Estimates from a network trained on simulations (not first-principles results):

[ML-DFT-PBEsol] rock-salt ScO: resistivity at 300 K = 21.3 μΩ cm
[ML-DFT-PBEsol] Co2TiSn [Fm-3m]: resistivity at 300 K = 34.7 μΩ cm
[ML-DFT (r2SCAN)] Zr3SnN2O2 [P4/nmm]: resistivity at 300 K = 24.9 μΩ cm
[ML-PBEsol+SOC] Rb2NiSe3 [I4/mmm]: resistivity at 300 K = 86 μΩ cm
[ML-DFT-PBEsol] Mn15Fe3SnGe9 [P21/m]: resistivity at 300 K = 113 μΩ cm
[ML-PBEsol+SOC] ErLuMn6AgSn7 [P6/mmm]: resistivity at 300 K = 73 μΩ cm
[ML-DFT (r2SCAN)] MgZr3 [I41/amd]: resistivity at 300 K = 81 μΩ cm
[ML-DFT (r2SCAN)] FeIr2 [Cmcm]: resistivity at 300 K = 36.6 μΩ cm